Surrogate-model predictions

{"compound": "film of Co2MnGe(110) [Fm-3m] on vanadium dihydride (110) [Fm-3m]", "method": "estimated r²SCAN+rVV10", "interfacial work of separation [J m-2]": 3.59}
{"compound": "film of zirconium nitride (100) [Fm-3m] on sodium lutetium sulfide (0001) [R-3m]", "method": "estimated r²SCAN+rVV10", "remark": "this method failed a lab check: work of separation", "interfacial work of separation [J m-2]": 0.59}
{"compound": "film of titanium nitride (001) on dititanium nitride (110)", "method": "estimated r²SCAN+rVV10", "remark": "this method has passed no lab check, and failed one on pairs that react", "interfacial work of separation [J m-2]": 2.17}
{"compound": "film of ZrPtGe(100) [Pnma] on NbGa3(101) [I4/mmm]", "method": "estimated r²SCAN+rVV10", "interfacial work of separation [J m-2]": 3.62}
{"compound": "film of iridium(111) on N-terminated ditantalum nitride (−12−11)", "method": "estimated r²SCAN+rVV10", "remark": "this method has passed no lab check, and failed one on pairs that react", "interfacial work of separation [J m-2]": 4.37}
{"compound": "film of trinickel phosphide (100) [I-4] on RbTbSe2(10-14) [R-3m]", "method": "estimated r²SCAN+rVV10", "remark": "this method failed a lab check: work of separation", "interfacial work of separation [J m-2]": 1.34}
{"compound": "film of rubidium telluride (111) [Fm-3m] on gallium oxide (0001) [R-3c]", "method": "estimated r²SCAN+rVV10", "interfacial work of separation [J m-2]": 0.66}
{"compound": "film of Zr5Al3C(10-10) [P63/mcm] on tungsten disilicide (001) [I4/mmm]", "method": "estimated r²SCAN+rVV10", "interfacial work of separation [J m-2]": 3.52}
{"compound": "film of YGa2(0001) [P6/mmm] on SrCu2O2(100) [I41/amd]", "method": "estimated r²SCAN+rVV10", "remark": "this method failed a lab check: work of separation", "interfacial work of separation [J m-2]": 2.11}
{"compound": "P-3m1 PtSe2(0001) on Fm-3m PbS(111)", "method": "estimated r²SCAN+rVV10", "remark": "this method failed a lab check: work of separation", "interfacial work of separation [J m-2]": 0.28}
{"compound": "P6/mmm LaCu2(10-11) on Pnma TiSi(001)", "method": "estimated r²SCAN+rVV10", "interfacial work of separation [J m-2]": 2.38}
{"compound": "film of YbHg(111) [Pm-3m] on praseodymium dihydride (111) [Fm-3m]", "method": "estimated r²SCAN+rVV10", "interfacial work of separation [J m-2]": 1.34}
{"compound": "film of potassium(110) on Mo-terminated molybdenum diboride (0001)", "method": "estimated r²SCAN+rVV10", "remark": "this method has passed no lab check, and failed one on pairs that react", "interfacial work of separation [J m-2]": 1.09}
{"compound": "film of platinum(110) [Fm-3m] on triiron silicide (110) [Fm-3m]", "method": "estimated r²SCAN+rVV10", "interfacial work of separation [J m-2]": 5.04}
{"compound": "film of CuAl(10-1) [C2/m] on CuAu3(100) [Pm-3m]", "method": "estimated r²SCAN+rVV10", "interfacial work of separation [J m-2]": 3.12}
{"compound": "film of potassium hydride (100) [Fm-3m] on zinc sulfide (10-10) [P63mc] [4H polytype]", "method": "estimated r²SCAN+rVV10", "interfacial work of separation [J m-2]": 0.81}
{"compound": "Pm-3m ScAl3(110) on P63/mmc AuSn(10-11)", "method": "estimated r²SCAN+rVV10", "interfacial work of separation [J m-2]": 2.44}
{"compound": "film of AlInP2(100) [P-4m2] [zincblende (110)] on barium calcium tungstate (101) [I4/m]", "method": "estimated r²SCAN+rVV10", "interfacial work of separation [J m-2]": 1.15}
{"compound": "film of magnesium chloride (0001) [P-3m1] on SiC2N4(110) [Pn-3m]", "method": "estimated r²SCAN+rVV10", "interfacial work of separation [J m-2]": 0.05}
{"compound": "Pm-3m KHgF3(100) on I41/amd ZrSiO4(110)", "method": "estimated r²SCAN+rVV10", "interfacial work of separation [J m-2]": 1.82}
{"compound": "film of copper(111) [Fm-3m] on lutetium pyrosilicate (110) [C2/m]", "method": "estimated r²SCAN+rVV10", "remark": "this method failed a lab check: work of separation", "interfacial work of separation [J m-2]": 0.87}
{"compound": "P4/mbm Mo3B2(110) on Pbca ZnSb(010)", "method": "estimated r²SCAN+rVV10", "remark": "this method failed a lab check: work of separation", "interfacial work of separation [J m-2]": 2.69}
{"compound": "film of ScPt3(110) [Pm-3m] on BaMoO3(100) [Pm-3m]", "method": "estimated r²SCAN+rVV10", "interfacial work of separation [J m-2]": 2.33}
{"compound": "Cmcm TiSi2(010) on Cmme Pb2OClF(010)", "method": "estimated r²SCAN+rVV10", "remark": "this method failed a lab check: work of separation", "interfacial work of separation [J m-2]": 0.61}